Estimates for ideal, clean interfaces

We ran ML-r²SCAN+rVV10 on I4/mmm Y2BiO2(001) on R-3 CaSnO3(0001) (remark: this method failed a lab check: work of separation) and found that its separation work is 1.92 J m⁻². We ran ML-r²SCAN+rVV10 on rhombohedral CaCN2(01-12)/triclinic In4Sn3O12(001) and found that its separation work is 1.09 J m⁻². We ran ML-r²SCAN+rVV10 on Immm Nb3B4(101) on Fm-3m CoSi2(111) and found that its separation work is 3.68 J m⁻². When hexagonal SrCuAs(10-12)/cubic CdS(110) is calculated with ML-r²SCAN+rVV10, the separation work is 1.31 J m⁻². When Fd-3m LuRh2(100) on F-43m ZnSe(100) is calculated with ML-r²SCAN+rVV10 (remark: this method failed a lab check: work of separation), the separation work is 1.97 J m⁻². We ran ML-r²SCAN+rVV10 on tetragonal MnPd(101)/orthorhombic Ru5Si3(110) and found that its separation work is 4.01 J m⁻². When Pmmn RuB2(001) on P6/mmm YCu5(10-10) is calculated with ML-r²SCAN+rVV10, the separation work is 3.39 J m⁻². We ran ML-r²SCAN+rVV10 on bcc Na(110)/monoclinic ZrO2(111) (remark: this method failed a lab check: work of separation) and found that its separation work is 0.67 J m⁻².